Task: estimate the ML-r²SCAN result for indium titanate (In$_{2}$TiO$_{5}$) (Cmcm) (remark: without LO-TO splitting).
Answer: highest zone-center phonon frequency 773 cm⁻¹

Task: estimate the ML-r²SCAN+rVV10 result for BaIn2O4 (P-1) (remark: without LO-TO splitting).
Answer: highest zone-center phonon frequency 626 cm⁻¹

Task: estimate the ML-PBEsol+U result for ScSr$_{2}$O$_{3}$Cl (P4/nmm) (remark: without LO-TO splitting).
Answer: highest zone-center phonon frequency 657 cm⁻¹

Q: What does ML-r²SCAN+rVV10 give for SbH3 (R-3) (remark: without LO-TO splitting)?
A: The highest zone-center phonon frequency is 2303 cm⁻¹.

Q: What does ML-HSE give for NbLi$_{7}$O$_{6}$ (P1) (remark: without LO-TO splitting)?
A: The highest zone-center phonon frequency is 775 cm⁻¹.

Task: estimate the ML-HSE result for Al$_{3}$ErSrSiO$_{3}$N$_{4}$ (I-4m2) (remark: without LO-TO splitting).
Answer: highest zone-center phonon frequency 967 cm⁻¹

Task: estimate the ML-r²SCAN result for ZnRe3O12 (Imm2) (remark: without LO-TO splitting).
Answer: highest zone-center phonon frequency 1078 cm⁻¹

Q: What does ML-HSEsol give for CsSi$_{3}$As$_{3}$ (Pmn2$_{1}$) (remark: without LO-TO splitting)?
A: The highest zone-center phonon frequency is 489 cm⁻¹.

Task: estimate the ML-r²SCAN+rVV10 result for Ta2O5 (Pmmn) (remark: without LO-TO splitting).
Answer: highest zone-center phonon frequency 927 cm⁻¹

Task: estimate the ML-r²SCAN result for Ga$_{2}$Ta$_{4}$N (Fd-3m) (remark: without LO-TO splitting).
Answer: highest zone-center phonon frequency 566 cm⁻¹

Q: What does ML-r²SCAN give for Co$_{2}$BaGe$_{2}$ (Imma) (remark: without LO-TO splitting)?
A: The highest zone-center phonon frequency is 292 cm⁻¹.

Task: estimate the ML-r²SCAN result for AlVZr (Imma) (remark: without LO-TO splitting).
Answer: highest zone-center phonon frequency 362 cm⁻¹